# Estimates from a network trained on simulations for real and hypothetical materials

When F on S's site in SrS3 in Aea2 is calculated with ML-r2SCAN+rVV10 with HSE06 band edges (remark: further charges may be stable), the transition level above valence band (+1/0) is 0.0 eV.
When a crystalline Ag3Ni/ZrO2 gate stack is calculated with ML-r2SCAN meta-GGA (remark: a learned potential made the glass; this method failed a lab check), the effective work function is 4.2 eV.
When Sm2SnS2O14Te2 in #15 is calculated with ML-HSE06 hybrid DFT, the electronic permittivity is 3.2.
When a Sr/diamond (111) stack is calculated with ML-r2SCAN meta-GGA, the interface energy is 3.2 J/m².